According to ML-r2SCAN+rVV10, SrSi₆N₈(110) (Imm2)/AgYTe₂(100) (P-42₁m) (remark: this method failed a lab check) has an interface separation energy of 1.1 J m-2.